According to ML-r2SCAN meta-GGA, Sn$_{6}$GeSe$_{2}$ (No. 189) has a least unscreened plasma energy over polarisations of 2.49 eV.

According to ML-r2SCAN meta-GGA, LaPt$_{2}$GaAl (No. 119) has an absorption of a small sphere in water (400 to 700 nm) of 25.4 μm²/μm³.